Formula & Theory & Remark & Energy of formation ΔEf [eV/atom] \\
\hline
a-Si0.81La0.16Al0.03O0.836N0.712 & ML-r2SCAN+rVV10 & a learned potential made the glass & -2.18 \\
amorphous B70Si14Ca12La4 oxide & ML-r2SCAN+rVV10 & a learned potential made the glass & -2.77 \\